Machine-learning estimates, not calculations

Q: What does ML-predicted r2SCAN+rVV10 give for cubic FeCo(110) covered by trigonal ZrTe2(0001)?
A: The work of separation is 1.3 J/m².

Q: What does ML-predicted r2SCAN+rVV10 give for LaOCl(001) covered by Re(0001) (remark: this method failed a lab check: a work of adhesion's change between two substrates)?
A: The work of separation is 0.6 J/m².

Task: estimate the ML-predicted r2SCAN+rVV10 result for Pnnm CuSe2(001) on P6/mmm ZrB2(11-20).
Answer: work of separation 2.7 J/m²

Q: What does ML-predicted r2SCAN+rVV10 give for B2 VTc(110) covered by cubic LaS(100)?
A: The work of separation is 2.1 J/m².

Q: What does ML-predicted r2SCAN+rVV10 give for AuCu3-type TmIn3(100) covered by cubic LaTe(100)?
A: The work of separation is 1.6 J/m².

Task: estimate the ML-predicted r2SCAN+rVV10 result for orthorhombic YF3(010) covered by bcc Cs(100) (remark: this method failed a lab check: work of separation).
Answer: work of separation 0.3 J/m²

Task: estimate the ML-predicted r2SCAN+rVV10 result for tetragonal AgInS2(110) covered by trigonal Co2AlSi2(11-20) (remark: this method failed a lab check: work of separation).
Answer: work of separation 1.4 J/m²

Q: What does ML-predicted r2SCAN+rVV10 give for hexagonal BaNiO3(11-20) covered by monoclinic MgWO4(010)?
A: The work of separation is 1.1 J/m².

Task: estimate the ML-predicted r2SCAN+rVV10 result for tetragonal MoSi2(001) covered by tetragonal Y2BiO2(103).
Answer: work of separation 1.6 J/m²

Task: estimate the ML-predicted r2SCAN+rVV10 result for SrO(001) covered by Hf(0001) (remark: this method failed a lab check: a work of adhesion's change between two substrates).
Answer: work of separation 1.3 J/m²

Task: estimate the ML-predicted r2SCAN+rVV10 result for cubic Li2Se(111) covered by monoclinic Nb6C5(110) (remark: this method failed a lab check: work of separation).
Answer: work of separation 1.6 J/m²

Task: estimate the ML-predicted r2SCAN+rVV10 result for Im-3m W(110) on R-3c CaCO3(0001) (remark: this method failed a lab check: work of separation).
Answer: work of separation 1 J/m²

Task: estimate the ML-predicted r2SCAN+rVV10 result for cubic LiCl(100) covered by tetragonal TiAl(110) (remark: this method failed a lab check: work of separation).
Answer: work of separation 0.4 J/m²

Task: estimate the ML-predicted r2SCAN+rVV10 result for AlN(11−20) covered by Ce(111) (remark: this method failed its lab check).
Answer: work of separation 2.3 J/m²

Q: What does ML-predicted r2SCAN+rVV10 give for cubic GaSb(110) covered by monoclinic Ir4Si5(001) (remark: this method failed a lab check: work of separation)?
A: The work of separation is 1.6 J/m².

Task: estimate the ML-predicted r2SCAN+rVV10 result for cubic YB6(110) covered by monoclinic Pd7Se2(001).
Answer: work of separation 3 J/m²